Machine-learning estimates, not calculations

Calculations on substitutional Sn on the Hf site adjacent to a N interstitial defect in monoclinic HfO2 with estimated HSE06 yield a binding energy of the complex (isolated defects minus complex) for (Sn_Hf–N_i)′′′ from Sn_Hf^{×} + N_i′′′ of 0.41 eV.